Estimates, from a fitted model

# ML-estimated bulk modulus K [GPa]; ML-estimated enthalpy of formation [eV/atom]; ML-estimated thermal conductivity [W/(cm K)]; ML-estimated melting point T_m [kelvin]
Ce2InO | 75, -1.81, 0.082, 1861
Na0.2K0.8F | 34.4, -2.95, 0.0362, 1061
Ni2O7Os2 | 207, -1.18, 0.091, 1581
PrSb3Sr2Zn | 43.8, -1.02, 0.0093, 1489
YNbGa2O7 | 139, -2.84, 0.0203, 1796
B1.9CoC0.1 | 245, -0.21, 0.282, 1811
C4I4SO2 | 8.6, -0.10, 0.0138, 484
MgS0.36Se0.64 | 66, -1.61, 0.0341, 1775
Al2Ca3Hf3O12 | 167, -3.67, 0.0464, 2353
FeGaGe2 | 112, -0.12, 0.091, 878
Ca2CrReSe6 | 56, -1.10, 0.0121, 1351
BaO8TiV2 | 61, -2.86, 0.0229, 1587
Rb3ScF6 [P21/c] | 31.8, -3.56, 0.0123, 1191
CdH2 | 28.4, 0.17, 0.0370, 452
Br2O6Sr | 31.9, -0.82, 0.0163, 776
La2Zr1.96Hf0.04S7 | 76, -2.14, 0.0103, 1773